Surrogate-model predictions

Formula	Method	Remark	Result
Fm-3m ThN(100) on Ibam Ti6Ge5(010)	estimated r²SCAN+rVV10	-	work of separation (WoS) 2.21 J m-2
hexagonal vanadium aluminum carbide (0001)/cubic potassium(110) interface	estimated r²SCAN+rVV10	-	work of separation (WoS) 1.13 J m-2
cubic rhodium(111)/tetragonal Ir₃Si(110) interface	estimated r²SCAN+rVV10	-	work of separation (WoS) 5.05 J m-2
cubic sodium bromide (100)/tetragonal barium orthoplumbate (001) interface	estimated r²SCAN+rVV10	-	work of separation (WoS) 0.71 J m-2
hexagonal niobium gallium carbide (0001)/cubic niobium(110) interface	estimated r²SCAN+rVV10	-	work of separation (WoS) 5.05 J m-2
monoclinic protactinium oxytribromide (101̄)/cubic lithium fluoride (100) interface	estimated r²SCAN+rVV10	-	work of separation (WoS) 0.15 J m-2
interface between titanium(0001) and vanadium disilicide (0001)	estimated r²SCAN+rVV10	this method has passed no lab check, and failed one on pairs that react	interfacial cleavage energy 4.67 J m-2
tetragonal tin(100)/hexagonal tantalum disulfide (0001) interface	estimated r²SCAN+rVV10	-	work of separation (WoS) 1.01 J m-2
orthorhombic iridium monosilicide (101)/cubic cobalt disilicide (111) interface	estimated r²SCAN+rVV10	-	work of separation (WoS) 3.23 J m-2
triclinic magnesium pyrovanadate (010)/trigonal MgBe₂N₂(0001) interface	estimated r²SCAN+rVV10	-	work of separation (WoS) 0.71 J m-2
cubic zinc aluminate (100)/tetragonal zirconia(001) interface	estimated r²SCAN+rVV10	-	work of separation (WoS) 2.67 J m-2
hexagonal ruthenium(0001)/cubic Co₂FeAl(110) interface	estimated r²SCAN+rVV10	-	work of separation (WoS) 4.82 J m-2
cubic CoGa(110)/orthorhombic iron diarsenide (010) interface	estimated r²SCAN+rVV10	this method failed a lab check: work of separation	work of separation (WoS) 1.92 J m-2
hexagonal barium nickelate (101̄0)/rhombohedral chromia(0001) interface	estimated r²SCAN+rVV10	-	work of separation (WoS) 1.21 J m-2
Fm-3m Pb(100) on Imm2 Cu2GeTe3(010)	estimated r²SCAN+rVV10	-	work of separation (WoS) 0.5 J m-2
tetragonal silver tetrafluoroaurate (100)/cubic ruthenium disulfide (100) interface	estimated r²SCAN+rVV10	-	work of separation (WoS) 0.99 J m-2